# Surrogate-model predictions for real and hypothetical materials

triclinic Al31NiO48 in P1, No. 1; ML-r²SCAN; crystal binding energy relative to isolated atoms: 6.40 eV per atom